Machine-learning estimates, not calculations

With surrogate HSE, we obtain for the Fe-Mg pair (FeZr–MgZr) in monoclinic ZrO2 (remark: shallow levels aren't counted) a (+2/+1) thermodynamic transition level above the valence band edge of 0.4 eV.
With ML-HSE, we obtain for the As-La pair (AsO–LaHf) in monoclinic HfO2 (remark: shallow levels aren't counted) a (−1/−2) thermodynamic transition level above the valence band edge of 2.85 eV.
With ML-HSE, we obtain for the Nb-vacancy pair (NbAl–VAl) in sapphire (Al2O3) (remark: shallow levels aren't counted) a (+3/+2) thermodynamic transition level above the valence band edge of 0.05 eV.